Properties predicted by machine learning.

ML-r²SCAN+rVV10 run on amorphous Si56H24B13O7 at 2.380 g/cm³ (remark: a learned potential made the glass) finished: ΔE_form = -0.05 eV/atom
ML-r2SCAN run on iron-tungsten-tantalum-boron amorphous alloy (67 at.% Fe, 14 at.% W, 5 at.% Ta and 14 at.% B) (remark: a learned potential made the glass) finished: ΔE_form = 0.15 eV/atom
ML-r2SCAN run on copper-zirconium-phosphorus amorphous alloy (57 at.% Cu, 37 at.% Zr and 6 at.% P) (remark: a learned potential made the glass) finished: ΔE_form = -0.20 eV/atom
ML-r²SCAN+rVV10 run on amorphous Si65Al18Zr17 oxide (remark: a learned potential made the glass) finished: ΔE_form = -3.09 eV/atom
ML-r²SCAN+rVV10 run on a-Zr10.7Hf10.1Nb8.4Y3.2O67.5 (remark: a learned potential made the glass) finished: ΔE_form = -3.48 eV/atom
ML-r²SCAN+rVV10 run on a-Y20.4W9.6Li7O63 (remark: a learned potential made the glass) finished: ΔE_form = -3.17 eV/atom
ML-r²SCAN+rVV10 run on a-Sn25.5In4.9Ga4.5O65.1 (remark: a learned potential made the glass) finished: ΔE_form = -1.78 eV/atom
ML-r²SCAN+rVV10 run on a-Si27.9Ta8.1Ca2.7O25.7N35.5 (remark: a learned potential made the glass) finished: ΔE_form = -1.86 eV/atom
ML-r²SCAN+rVV10 run on a-Bi14.7W13.7Te2.8O68.8 (remark: a learned potential made the glass) finished: ΔE_form = -1.86 eV/atom
ML-r²SCAN+rVV10 run on amorphous tin-germanium-tellurium-sulfur (26 at.% Sn, 5 at.% Ge, 62 at.% Te and 7 at.% S) (remark: a learned potential made the glass) finished: ΔE_form = -0.04 eV/atom
ML-r²SCAN+rVV10 run on a-Zn39.7Ca8.4In1.5O50.4 (remark: a learned potential made the glass) finished: ΔE_form = -1.80 eV/atom
ML-r²SCAN+rVV10 run on amorphous Ba49Te51 (remark: a learned potential made the glass) finished: ΔE_form = -1.57 eV/atom